Rough figures, taken from calculations and perturbed at random.

Evaluating the binding energy (neutral pair from neutral constituents, energy released on pairing) for a hafnium–tin defect pair (Hf_In–Sn_Ga) in InGaZnO4 (No. 10, compositionally ordered alloy) (remark: Hf_In–Sn_Ga(+2) can rearrange into a lower defect) with approximate HSE06 gives 0.5 eV.
Turning to a gold–chromium defect pair (Au_Si–Cr_i) in Si, the approximate HSE06 binding energy (neutral pair from neutral constituents, energy released on pairing) amounts to about 2.3 eV.
The approximate HSE06 number for the binding energy (neutral pair from neutral constituents, energy released on pairing) of In on Sn's site next to Zn on Sn's site in rutile SnO2 (P42/mnm) (remark: the host may rearrange around In_Sn–Zn_Sn(0)) is 1.04 eV.
System: Sb on Si's site next to interstitial O in zinc-blende SiGe (F-43m, an ordered alloy); functional: approximate HSE06; binding energy (neutral pair from neutral constituents, energy released on pairing): -0.11 eV.
Approximate HSE06 puts the binding energy (neutral pair from neutral constituents, energy released on pairing) for a hafnium–silicon defect pair (Hf_In–Si_In) in bixbyite In2O3 (No. 206) at about 0.0 eV.
Applied to a germanium–vacancy defect pair (Ge_Si–V_Si) in alpha-quartz SiO2 (No. 154) (remark: Ge_Si–v_Si can rearrange into a lower defect), approximate HSE06 gives the binding energy (neutral pair from neutral constituents, energy released on pairing) as about 0.6 eV.
Density functional theory with approximate HSE06 puts the binding energy (neutral pair from neutral constituents, energy released on pairing) for a zinc–vacancy defect pair (Zn_Al–V_O) in alpha-Al2O3 (No. 167) at about 4.56 eV.
For reference, the approximate HSE06 binding energy (neutral pair from neutral constituents, energy released on pairing) for S on O's site next to interstitial Zn in wurtzite ZnO (P63mc) is about -0.1 eV.
Density functional theory with approximate HSE06 puts the binding energy (neutral pair from neutral constituents, energy released on pairing) for C on O's site next to N on O's site in alpha-quartz SiO2 (P3221) at 2.81 eV.
In the approximate HSE06 description of a sulfur–vacancy defect pair (S_O–V_Hf) in monoclinic HfO2 (No. 14) (remark: S_O–v_Hf(0) can rearrange into a lower defect; S_O–v_Hf can rearrange into a lower defect; the host may rearrange around v_Hf(0)), the binding energy (neutral pair from neutral constituents, energy released on pairing) is about 7.6 eV.
For an oxygen divacancy (V_O–V_O) in alpha-quartz SiO2, approximate HSE06 gives the binding energy (neutral pair from neutral constituents, energy released on pairing) as 0.43 eV.
In approximate HSE06, the binding energy (neutral pair from neutral constituents, energy released on pairing) associated with Y on Ge's site next to a vacancy of O in α-quartz GeO2 (P3121) (remark: Y_Ge can rearrange into a lower defect) is about 2.50 eV.
Within the approximate HSE06 approximation, the binding energy (neutral pair from neutral constituents, energy released on pairing) for S on P's site next to S on P's site in zinc-blende GaP (F-43m) (remark: the host may rearrange around S_P–S_P(0)) takes the value about 0.9 eV.
In this work, the binding energy (neutral pair from neutral constituents, energy released on pairing) for a sulfur–sulfur defect pair (S_O–S_O) in α-quartz SiO2 (No. 154) at the approximate HSE06 level is 0.0 eV.
